Surrogate-model predictions

[surrogate r2SCAN+rVV10] I4/m Ti5Se4(100) on Fm-3m LaH2(111): work of separation = 0.84 J/m²
[surrogate r2SCAN+rVV10] cubic Ni₃Ge(111) with a cubic FeNi₃(111) overlayer: work of separation = 4.58 J/m²
[surrogate r2SCAN+rVV10] P63/mmc Pt2B(0001) on P-31m SrSb2O6(10-11) (remark: this method failed a lab check: work of separation): work of separation = 1.6 J/m²
[surrogate r2SCAN+rVV10] orthorhombic Ca₂Si(001) with a trigonal Ti₆O(101̄0) overlayer (remark: this method failed a lab check: work of separation): work of separation = 1.91 J/m²
[surrogate r2SCAN+rVV10] monoclinic BiVO₄(010) with a trigonal BaMg₂P₂(0001) overlayer: work of separation = 1.23 J/m²
[surrogate r2SCAN+rVV10] cubic Ir(111) with an orthorhombic Cu₃Sn(100) overlayer: work of separation = 4.09 J/m²
[surrogate r2SCAN+rVV10] RuAl(110)/B-terminated TiB₂(0001) (remark: this method has passed no lab check, and failed one on pairs that react): work of separation = 4.98 J/m²
[surrogate r2SCAN+rVV10] tetragonal TaO₂(100) with a bcc W(110) overlayer: work of separation = 2.6 J/m²
[surrogate r2SCAN+rVV10] P-4m2 AlGaAs2(112) [zincblende (110)] on Aem2 Bi2TeO5(100): work of separation = 0.59 J/m²
[surrogate r2SCAN+rVV10] hexagonal BaNiO₃(101̄0) with a rhombohedral CaMgC₂O₆(101̄1) overlayer: work of separation = 0.93 J/m²
[surrogate r2SCAN+rVV10] orthorhombic GeS(001) with a SiO₂(001) [I4̄2d] overlayer: work of separation = 1.14 J/m²
[surrogate r2SCAN+rVV10] tetragonal PrSF(001) with a tetragonal Ba₂CaWO₆(110) overlayer: work of separation = 0.8 J/m²